Estimated by a model fitted to DFT

- ScAl3 (110) [Pm-3m]/TaB (010) [Cmcm]: surrogate r²SCAN+rVV10 ideal work of separation 3.9 J/m^2
- spinel-structured ZnAl2O4 (001)–Pb (111) interface: surrogate r²SCAN+rVV10 (remark: this method failed a lab check: a work of adhesion's change between two substrates) ideal work of separation 0.5 J/m^2
- Im-3m Nb(110) on Pm-3m RbCaF3(110): surrogate r²SCAN+rVV10 (remark: this method failed a lab check: work of separation) ideal work of separation 0.9 J/m^2
- W (110) [Im-3m]/PbSb2O6 (11-20) [P-31m]: surrogate r²SCAN+rVV10 (remark: this method failed a lab check: work of separation) ideal work of separation 3.4 J/m^2
- CuAlTe2 (103) [I-42d]/NaScO2 (0001) [R-3m]: surrogate r²SCAN+rVV10 ideal work of separation 0.6 J/m^2
- ZrSi (010) [Cmcm]/CuI (10-10) [P6_3mc]: surrogate r²SCAN+rVV10 (remark: this method failed a lab check: work of separation) ideal work of separation 0.8 J/m^2
- AgMg(110) on NiGe(210) (MnP structure): surrogate r²SCAN+rVV10 (remark: this method has passed no lab check, and failed one on pairs that react) ideal work of separation 2.1 J/m^2
- ZrTe3 (001) [P2_1/m]/Nb3Sn (100) [Pm-3n]: surrogate r²SCAN+rVV10 ideal work of separation 2 J/m^2
- Cu2O (111) [Pn-3m]/CaCrO4 (110) [I4_1/amd]: surrogate r²SCAN+rVV10 ideal work of separation 1.2 J/m^2
- Mo3Ge (100) [Pm-3n]/MoP (10-10) [P-6m2]: surrogate r²SCAN+rVV10 ideal work of separation 3.6 J/m^2
- Pb (100) [Fm-3m]/TiSi2 (111) [Fddd]: surrogate r²SCAN+rVV10 ideal work of separation 1.1 J/m^2
- InP (100) [F-43m]/ThOS (001) [P4/nmm]: surrogate r²SCAN+rVV10 ideal work of separation 0.8 J/m^2